Estimates for ideal, clean interfaces

When P-3m1 Co2AlSi2(01-11) on I4/mcm RbN3(001) is calculated with surrogate r²SCAN+rVV10 (remark: this method failed a lab check: work of separation), the work of separation is 0.72 J/m². We ran surrogate r²SCAN+rVV10 on R-3m PtTe(0001) on I4/mmm MoSi2(110) and found that its work of separation is 1.31 J/m².